| Compound | Space group | Case | Method | Remark | Result |
|---|---|---|---|---|---|
| Ca₅Sn₂As₆ (calcium tin arsenide) | #55 | Co replacing Sn (CoSn), under the most favorable growth conditions for the defect | ML-r2SCAN+rVV10 with HSE06 band edges | further charges may be stable | formation energy with Fermi level in mid gap 0.68 eV |
| a-HfO₂/V₃Ba interface, interfacial oxygen 4.5 nm⁻² | - | - | ML-r2SCAN meta-GGA | a learned potential made the glass | unrelaxed work of separation 2.57 J/m² |
| CsTlBr4 | P212121 | - | ML-r2SCAN+rVV10 | - | energy of formation -1.11 eV/atom |
| amorphous Se82Mo18 oxide | - | - | ML-r2SCAN+rVV10 | a learned potential made the glass | Young's modulus 37.8 GPa |
| a-Y₀.₇Zr₀.₃O₁.₂N₀.₃ deposited on 4H-SiC | - | - | ML-r2SCAN with hybrid band edges | a learned potential made the glass; this method failed a lab check | electron barrier -0.06 eV |
| L12 ScRh₃(110) grown on monoclinic ZrSe₃(001) | - | - | ML-r2SCAN+rVV10 | this method failed a lab check | work of separation 2.19 J/m² |
| a-La₄₂.₁O₄₇.₅N₁₀.₄ | - | - | ML-r2SCAN+rVV10 | a learned potential made the glass | Young's modulus 70 GPa |
| TiCu contact to O-terminated diamond(001) | - | - | ML-r2SCAN meta-GGA | - | interface energy -5.84 J/m² |